# ML estimates

- YAgSi [Pnma]: ML-r²SCAN largest phonon band gap 44 cm⁻¹
- Li2La3AgSe6 [R-3m]: ML-r²SCAN largest phonon band gap 14 cm⁻¹
- InGa2CrS6 [C2/c]: ML-r²SCAN largest phonon band gap 6 cm⁻¹
- Fe2Si4O11 [P-1]: ML-r2SCAN+rVV10 largest phonon band gap 96 cm⁻¹
- Sr2LaGa3O8 [R3m]: ML-r²SCAN largest phonon band gap 43 cm⁻¹
- Ce2N2S [P-3m1]: ML-r²SCAN largest phonon band gap 10 cm⁻¹
- Lu2AlO4 [I4/mmm]: ML-r²SCAN largest phonon band gap 30 cm⁻¹
- Ca2CoReO6 [P21/c]: ML-r2SCAN+U largest phonon band gap 49 cm⁻¹
- K2Cu2HfTe4 [C222]: ML-r²SCAN largest phonon band gap 22 cm⁻¹
- K2SeO3 [P-3m1]: ML-r²SCAN largest phonon band gap 316 cm⁻¹
- BeS [F-43m]: ML-r²SCAN largest phonon band gap 106 cm⁻¹
- Ba2Au17 [R-3m]: ML-r²SCAN largest phonon band gap 8 cm⁻¹
- Sc2Y4O9 [P-3c1]: ML-r²SCAN largest phonon band gap 12 cm⁻¹
- Hf3Sn3SeO11 [R-3c]: ML-r²SCAN largest phonon band gap 27 cm⁻¹
- ordered In1.75Ga0.25O3 [C2/c]: ML-r²SCAN largest phonon band gap 6 cm⁻¹
- K3Sr2TlCo2F16 [P2/m]: ML-r²SCAN largest phonon band gap 29 cm⁻¹
- BaZnOS [Cmc21]: ML-r²SCAN largest phonon band gap 70 cm⁻¹
- Sr3MnSn2O9 [P-3m1]: ML-r2SCAN+U largest phonon band gap 87 cm⁻¹
- FeSeS [Pmn21]: ML-r²SCAN largest phonon band gap 9 cm⁻¹
- ScSn6 [Pm-3m]: ML-r²SCAN largest phonon band gap 8 cm⁻¹
- TmAlSi [Cmcm]: ML-r²SCAN largest phonon band gap 24 cm⁻¹
- KSr2Ti2Zn6Po2Te8 [P-1]: ML-r2SCAN+rVV10 largest phonon band gap 21 cm⁻¹
- ScGa3O6 [Pca21]: ML-r²SCAN largest phonon band gap 2 cm⁻¹
- Ba5(PS4)3F [P63/m]: ML-r²SCAN largest phonon band gap 157 cm⁻¹